Approximate values: calculated results with some random noise added.

For Fm-3m ThP(100) on R3m GeTe(11-20) (remark: this method failed a lab check: a barrier's change between two metals on one substrate), approximate r2SCAN+rVV10 with HSE06 band edges gives the hole Schottky barrier as 0.19 eV.
What does approximate HSE06 hybrid DFT give for the energy of segregation from the silicon interior to the interface of Be_Ge or Be_Si at the Si0.5Ge0.5/Si(110) interface (at a coverage of 1.19 × 10¹⁴ atoms cm⁻²) (remark: the alloy is an ordered stand-in)? -0.64 eV.
When a Mo0.5W0.5Se2/BiITe van der Waals heterostructure is treated with approximate r2SCAN+rVV10 with HSE06 band edges, the conduction band step from the bottom layer to the top layer is 1.2 eV.
The E_f^vac that approximate r2SCAN meta-GGA assigns to vacancy-mediated vanadium diffusion on the Ta sublattice in Ta (Im-3m, no. 229, bcc) is 3.07 eV.
For the InGaAs (In content 87.5%)/In0.8125Al0.1875As0.75P0.25 heterojunction, (001) orientation, at the in-plane lattice constant of InP, the conduction band step from the first layer to the second layer expected from approximate HSE06 with spin–orbit coupling is 0.34 eV.
Result for diffusion of the Si_Au-Va_Au complex in Au (Fm-3m, no. 225, fcc), approximate r2SCAN meta-GGA level, Arrhenius activation energy for diffusion: about 0.06 eV.
For the energy barrier for migration within the (0 0 1) plane of S_i migration in GaN (P6_3mc, no. 186, wurtzite, neutral), approximate HSE06 hybrid DFT yields 1.13 eV.
At the approximate r2SCAN meta-GGA level, the most negative segregation energy for ruthenium in aluminum at 750 K is about -0.8 eV.
For Sc on Hf's site next to W on Hf's site in HfZrO4 (Pc, an ordered alloy) (remark: some electrons of Sc_Hf–W_Hf(-4) may be the host's own; some electrons of Sc_Hf–W_Hf(-5) may be the host's own), approximate HSE06 hybrid DFT gives the (4−/5−) CTL above the VBM as 5.58 eV.
The metastable (7+/6+) CTL above the VBM obtained with approximate r2SCAN meta-GGA for the C_O–Si_In center in bixbyite In2O3 (Ia-3, no. 206) (remark: the host may rearrange around C_O–Si_In(+7); C_O–Si_In(+7) may not be converged) is about 0.30 eV.
Entry for Ga substituting for Ge in plane 5 (site 5, 3 Ge and 1 Si neighbors) at the a-Ti0.50(Si,Ge)0.50/Si0.5Ge0.5 interface, wide sample 3: approximate r2SCAN (VASP, relaxed, k points: 3) Φ_Bn shift = about 0.5 eV.
Applied to the SrZnO2 (001) [Pnma]/BaGeO3 (001) [P2_12_12_1] heterointerface, approximate r2SCAN+rVV10 with HSE06 band edges gives the conduction band step from the substrate to the film as -0.49 eV.
The short answer is that the approximate r2SCAN meta-GGA energy of segregation from the germanium interior to the interface for As substituting for Ge or Si at the interface between Si0.5Ge0.5 and the Ge(001) substrate (at a coverage of 0.78 × 10¹⁴ atoms cm⁻²) (remark: the alloy is an ordered stand-in) is -0.2 eV.
The binding energy of the complex (neutral defects, energy cost of separating the pair) obtained with approximate HSE06 hybrid DFT for the Al_Zn–Va_S center in zincblende ZnS is 0.55 eV.
For a system consisting of Ru3In on amorphous SiO2 (remark: a learned potential made the glass), the approximate r2SCAN meta-GGA work of separation W_sep without relaxation is about 0.2 J m⁻².
